Learned estimates of DFT results for known or invented materials (not calculations)

With ML-HSE06 hybrid DFT, we obtain for a barium monovacancy (V_Ba) in Ba1 C2 (Cmce) (remark: further charges may be stable) a transition level above valence band (0/-1) of 1.22 eV.
With ML-r2SCAN, quasi-harmonic to first order, we obtain for TiNbMnCo (P63/mmc) a mean linear thermal expansion at 300 K by r2SCAN of 8.0 10⁻⁶/K.
With ML-HSE06+SOC, we obtain for a Ga₀.₄₃₇₅In₀.₅₆₂₅As/In₀.₃₁₂₅Ga₀.₆₈₇₅As₀.₁₈₇₅Sb₀.₈₁₂₅ heterostructure, (110) orientation, at the in-plane lattice constant of InAs (remark: this method failed a lab check) an electron barrier from the first layer into the second of 0.72 eV.
With ML-r2SCAN with HSE06's shift, we obtain for a-As₂₄S₃₉Se₃₇ (remark: a learned potential made the glass; this method failed a lab check) an estimated Tauc gap of 1.79 eV.
With ML-HSE06 hybrid DFT, we obtain for BaNi2SbAs (P21/m) an estimated band gap of 0.00 eV.
Calculations on an YPO₄(100) [I4₁/amd]/SrCO₃(100) [Pnma] stack, fit 2 with ML-r2SCAN+rVV10 with HSE06 band edges yield a valence offset (film less substrate) of -0.61 eV.
Calculations on P1 Rb1 Zn1 (P6₃/mmc) (temperature: 300) with ML-r2SCAN meta-GGA yield a mean lattice thermal conductivity with one isotope of each element at 300 K by the Boltzmann equation in r2SCAN of 5.3 W/(m K).
With ML-r2SCAN+U, we obtain for Li4 Ni2 O7 (C2) a hole mass of 4.8 m_e.
With ML-HSE06 hybrid DFT, we obtain for O5 Sr1 Zr2 (C2/c) a formation energy of -3.44 eV/atom.
With ML-r2SCAN meta-GGA, we obtain for Cu2 Ge1 Hg1 S4 (I4̄) a static dielectric constant of 15.0.
Calculations on Al8 Ni1 Sr2 (P4/mmm) with ML-r2SCAN meta-GGA yield a plasma frequency of 4.59 eV.
With ML-r2SCAN+rVV10, we obtain for a (1 0 1)-oriented surface of Gd1 Li1 P2 S6 (P1̄) an ionization energy of 6.31 eV.